{"compound": "Hf6Sc3Ni3Ge2B6", "space_group": "Cmmm", "method": "ML-DFT-r2SCAN", "imaginary dielectric function ε_2 (interband only) at 0.75 eV": 35}
{"compound": "orthorhombic Ba3Sr2Mg5Cu10Pt5", "space_group": "Imm2", "method": "ML-DFT-r2SCAN", "imaginary dielectric function ε_2 (interband only) at 0.75 eV": 49}
{"compound": "orthorhombic Mg3PtIn", "space_group": "Pmmn", "method": "ML-DFT-r2SCAN", "imaginary dielectric function ε_2 (interband only) at 0.75 eV": 43}
{"compound": "tetragonal La7BiSb2N2", "space_group": "I4/mmm", "method": "ML-r2SCAN+rVV10", "imaginary dielectric function ε_2 (interband only) at 0.75 eV": 28}
{"compound": "tetragonal TmSc2Ge2", "space_group": "I4/mmm", "method": "ML-DFT-r2SCAN", "imaginary dielectric function ε_2 (interband only) at 0.75 eV": 19}
{"compound": "Ba3Zn4Ge7Ir2Pd3", "space_group": "C2/m", "method": "ML-DFT-r2SCAN", "imaginary dielectric function ε_2 (interband only) at 0.75 eV": 38}
{"compound": "orthorhombic Ba6Pd5Zn", "space_group": "Immm", "method": "ML-DFT-r2SCAN", "imaginary dielectric function ε_2 (interband only) at 0.75 eV": 11}
{"compound": "tetragonal IrPd3C2", "space_group": "P4/mmm", "method": "ML-DFT-r2SCAN", "imaginary dielectric function ε_2 (interband only) at 0.75 eV": 40}
{"compound": "monoclinic Lu3Cu2Ga4", "space_group": "C2/m", "method": "ML-DFT-r2SCAN", "imaginary dielectric function ε_2 (interband only) at 0.75 eV": 38}
{"compound": "tetragonal Pt2CuAl2", "space_group": "P4/mbm", "method": "ML-DFT-r2SCAN", "imaginary dielectric function ε_2 (interband only) at 0.75 eV": 30}
{"compound": "rhombohedral LaTi2Co3Ni3C6", "space_group": "R3", "method": "ML-DFT-r2SCAN", "imaginary dielectric function ε_2 (interband only) at 0.75 eV": 39}
{"compound": "tetragonal Ca2MgZn4Ni3MoPt5", "space_group": "P4mm", "method": "ML-DFT-r2SCAN", "imaginary dielectric function ε_2 (interband only) at 0.75 eV": 52}
{"compound": "monoclinic La3Au7Ge4", "space_group": "C2/m", "method": "ML-DFT-r2SCAN", "imaginary dielectric function ε_2 (interband only) at 0.75 eV": 39}
{"compound": "Rh3Se8", "space_group": "R-3", "method": "ML-DFT-r2SCAN", "imaginary dielectric function ε_2 (interband only) at 0.75 eV": 4.6}
{"compound": "hexagonal LaPt4In4", "space_group": "P6_3/mmc", "method": "ML-DFT-r2SCAN", "imaginary dielectric function ε_2 (interband only) at 0.75 eV": 41}
{"compound": "monoclinic Ca3InCu8Si2Rh", "space_group": "Pm", "method": "ML-DFT-r2SCAN", "imaginary dielectric function ε_2 (interband only) at 0.75 eV": 47}
{"compound": "rhombohedral Zn2CoGe2Pd", "space_group": "R3", "method": "ML-DFT-r2SCAN", "imaginary dielectric function ε_2 (interband only) at 0.75 eV": 39}
{"compound": "cubic TiMo4Al3", "space_group": "Im-3m", "method": "ML-DFT-r2SCAN", "imaginary dielectric function ε_2 (interband only) at 0.75 eV": 52}
{"compound": "Ca2Cu3Zn", "space_group": "P63/mmc", "method": "ML-DFT-r2SCAN", "imaginary dielectric function ε_2 (interband only) at 0.75 eV": 58}
{"compound": "tetragonal Nb2CoRh", "space_group": "P4/mmm", "method": "ML-DFT-r2SCAN", "imaginary dielectric function ε_2 (interband only) at 0.75 eV": 52}
{"compound": "monoclinic Y7Si9RuAu14", "space_group": "C2/m", "method": "ML-DFT-r2SCAN", "imaginary dielectric function ε_2 (interband only) at 0.75 eV": 35}
{"compound": "monoclinic SrCa2LaNi2Ir2", "space_group": "Cm", "method": "ML-DFT-r2SCAN", "imaginary dielectric function ε_2 (interband only) at 0.75 eV": 33}
{"compound": "hexagonal CaCo2Ge", "space_group": "P6_3/mmc", "method": "ML-DFT-r2SCAN", "imaginary dielectric function ε_2 (interband only) at 0.75 eV": 11}
{"compound": "hexagonal Ta2Ga", "space_group": "P6_3/mmc", "method": "ML-DFT-r2SCAN", "imaginary dielectric function ε_2 (interband only) at 0.75 eV": 29}
{"compound": "tetragonal Y2Ni4SnGe3", "space_group": "P-4m2", "method": "ML-DFT-r2SCAN", "imaginary dielectric function ε_2 (interband only) at 0.75 eV": 30}
{"compound": "monoclinic YRuSi2", "space_group": "P2_1/m", "method": "ML-DFT-r2SCAN", "imaginary dielectric function ε_2 (interband only) at 0.75 eV": 25}
{"compound": "tetragonal HfMnZn4", "space_group": "P4/mmm", "method": "ML-DFT-r2SCAN", "imaginary dielectric function ε_2 (interband only) at 0.75 eV": 41}
{"compound": "SrY2InO", "space_group": "P4/mmm", "method": "ML-r2SCAN+rVV10", "imaginary dielectric function ε_2 (interband only) at 0.75 eV": 4.6}
{"compound": "hexagonal Ca3Rh2PtGa3", "space_group": "P-62m", "method": "ML-DFT-r2SCAN", "imaginary dielectric function ε_2 (interband only) at 0.75 eV": 52}
{"compound": "hexagonal Pd2P3", "space_group": "P6_3/mmc", "method": "ML-DFT-r2SCAN", "imaginary dielectric function ε_2 (interband only) at 0.75 eV": 33}
{"compound": "tetragonal Pt8AsTe4Se3", "space_group": "I4/mmm", "method": "ML-DFT-r2SCAN", "imaginary dielectric function ε_2 (interband only) at 0.75 eV": 26}
{"compound": "trigonal CaMgPt2Ga2", "space_group": "P-3m1", "method": "ML-DFT-r2SCAN", "imaginary dielectric function ε_2 (interband only) at 0.75 eV": 23}